Estimates, from a fitted model

Columns: ML-estimated shear modulus G [GPa]; ML-estimated ΔH_f [eV/at.]
SnGaSe 18.7, -0.54
Li0.6Sn1.92Ge0.08As2 21.8, -0.25
RuCrSi 112, -0.44
Ta0.1Ti2.9AlC2 126, -0.84
InTi4N3 115, -1.51
AlCr2Se2 24.8, -0.63
Si0.98Al0.02O1.972H0.016 44.8, -3.11
RbCoH3 (Pm-3m) 19.2, -0.16
In2SrF8 31.6, -3.13
Mg2Si0.7426Ge0.0474Sn0.2Sb0.01 44.0, -0.25
Na2MgSi4O10 37.8, -3.02
SiFe2B2 129, -0.33
BiBa2 15.3, -0.93
Mn2O 63, -1.16
SrTe2As2O8 24.1, -1.65
Ga2CsF7 25.5, -3.02
VKSeO6 20.9, -1.69
Cu2Ga0.13Ge0.87Se3 22.0, -0.32
Co3C2 94, 0.12
SiPd3 59, -0.62
Ba5La6Ga6Te2O29 51, -2.86
Tb2SSe2 33.5, -2.24
Mn0.79Ni0.21 71, -0.13
Pd9GaLa2 52, -0.69
Nb0.87B1.6Si0.4 182, -0.69
TeH 6.7, 0.08
La6CaAs4O20 48.8, -2.97
NbSb 70, -0.38
SnNiBaAs2 28.7, -0.69
cubic Ta0.9Zr0.1 (Im-3m, cubic) 64, -0.04
CaGd38O58 58, -3.78
Na2H3Cl5 7.2, -1.29